Learned estimates of DFT results for known or invented materials (not first-principles results):

Compound	Space group	Case	Theory	Result
Na2Mg2Sn2PtRh	F-43m	(111) surface	ML-RPBE	RPBE adsorption energy of H -0.4 eV
CuCoSc₂ (1 0 0)	Fm3̄m	-	ML-DFT (r2SCAN)	carbon adsorption energy calculated with the r²SCAN functional 0.9 eV
VTaZnO₆ (1 0 0)	Cm	-	an ML model of the study of adsorption in HSE06 (starting from r²SCAN's structures)	ΔE_H* (HSE06) -1.0 eV
NaIrAsO6	P-31c	(10-10) surface	ML-RPBE	OH adsorption energy using the revised PBE functional of Hammer, Hansen and Nørskov 1.2 eV